All results below come from a machine-learned surrogate that estimates what the named method would give; none is a calculation or measurement. Some random noise has been added.

With the ML-r2SCAN functional, the interfacial work of separation (both surfaces relaxed, impurity retained by the one that binds it more strongly) for W(110) bonded to Mo-ended Mo2B(001) (CuAl2 structure) with 4.9 atoms of Cr per square nanometre in between (remark: not checked against measurements) works out to 4.66 J/m².
For the vacancy-centred As2NV cluster in Ge (Fd-3m) (remark: all defects neutral), ML-HSE06 gives the total vacancy-dopant binding energy as 4.7 eV.
Applied to the Cr(110)/bixbyite-type Y2O3(110) stack with 1/3 ML of O between the layers (remark: this method failed a lab check: a work of adhesion's change between two substrates), ML-r2SCAN+rVV10 gives the separation energy per unit area (after relaxation, impurity kept on the side that minimizes the energy) as 1.1 J/m².
ML-HSE06 puts the binding energy (drop in energy from two distant neutral defects to one neutral pair) for silicon containing Bi on the Si sublattice and the Hf interstitial as nearest neighbours at 0.2 eV.
According to ML-HSE06, the defect-pair binding energy for the nearest-neighbour configuration of substitutional Ca and the Mn_Si substitutional defect in Si (Fd-3m) (remark: all defects neutral) equals 1.9 eV.
We consider Zr on the Ge sublattice with a single Ag atom replacing Ge as its nearest neighbour in SiGe, ordered as zinc blende (the real alloy is random) (remark: all defects neutral), for which the ML-HSE06 pair binding energy is about 0.4 eV.
With the ML-r2SCAN functional, the segregation energy (energy change on moving the dopant from inside the semiconductor to its most stable interface site) for the Pt_i defect at the interface of Hf5Ge3 (Mn5Si3 type) on Ge(111) (remark: an idealized interface) works out to -2.31 eV.
Entry for TiAl(101) in contact with rock salt-type LiCl(110) across an interface containing Mn at a dose of 1.2e15 cm^-2 (remark: this method failed a lab check: a work of adhesion's change between two substrates): ML-r2SCAN+rVV10 relaxed separation work = 0.89 J/m².
In ML-HSE06, the binding energy (cost of moving the two defects far apart, all species neutral) associated with the nearest-neighbour pair of one Au atom in place of a host Si atom and substitutional Br on the Si site in silicon is about 2.4 eV.
In this work, the segregation energy per atom (most stable interface position minus a position inside the semiconductor) for the Ni/SiGe(110) heterointerface hosting Al occupying one Si site (remark: an idealized interface) at the ML-r2SCAN level is -1.0 eV.
In this work, the separation energy per unit area (after relaxation, impurity kept on the side that minimizes the energy) for Nb(110)/HfSiO4(101) (zircon structure) with 1.4e15 F atoms per square centimetre between film and substrate (remark: not checked against measurements) at the ML-r2SCAN level is about 0.3 J/m².
We report the ML-HSE06 binding energy of the added interstitial for the N interstitial trapped by a vacancy whose nearest neighbours include two B in silicon (remark: all defects neutral) as about 3.5 eV.
